Values estimated by a neural network (not calculations):

Compound, Space group, Method, Lowest plasma frequency [eV]
La6Si10Bi5Ir9, Aem2, ML-DFT-r2SCAN, 1.4